Estimates for ideal, clean interfaces

estimated r2SCAN+rVV10 predicts that Pm-3m CsBr(110) grown on Fd-3m ZnGa2O4(110) has an interface separation energy of 0.53 J m-2. estimated r2SCAN+rVV10 gives Pnma FeB(001) grown on I4/mmm Mn2Au(110) an interface separation energy of 3.09 J m-2.